Approximate values: calculated results with some random noise added.

With approximate DFT-r2SCAN, the (1 0 0) in-plane migration barrier (upper bound) for diffusion of the Sn_{Al}-V_{Al} complex in θ-Al2O3 (2- charge state) (remark: The r2SCAN search in the smaller supercell gave a path whose top lies 0.3 eV above this path's highest saddle in that same cell) is 3.39 eV.
The unrelaxed work of adhesion that approximate DFT-r2SCAN assigns to the interface between BiLu and amorphous ZrO2 (remark: a learned potential made the glass) is 2.61 J m⁻².
Density functional theory with approximate DFT-r2SCAN puts the interfacial segregation energy relative to bulk GaAs for silicon substituted for aluminum or gallium at the interface between Al0.5Ga0.5As and the GaAs(001) substrate (0.78×10¹⁴/cm²) at about 0.04 eV.
Checked the approximate r²SCAN+rVV10 with HSE06 band edges VBO (Mo0.75W0.25S2 − ZrSe2) for the 2D heterostructure ZrSe2/W0.25Mo0.75S2 (remark: this method failed a lab check: barrier for holes) and got about -0.29 eV.
This section concerns the 2D heterostructure WTeSe/PdS2 (remark: this method failed a lab check: barrier for holes), whose VBO (PdS2 − WTeSe) in approximate r²SCAN+rVV10 with HSE06 band edges is -0.4 eV.
Turning to interstitial Li at the Ge/Si0.25Ge0.75(001) interface (1.59×10¹⁴/cm²) (remark: the alloy is an ordered stand-in), the approximate DFT-r2SCAN interfacial segregation energy relative to bulk Si0.25Ge0.75 amounts to about 0.11 eV.
Checked the approximate DFT-r2SCAN migration barrier ΔE_m in all three dimensions (upper limit) for interstitial Br (Br_{i}) diffusion in fluorite-type CaF2 (1- charge state) and got about 0.93 eV.
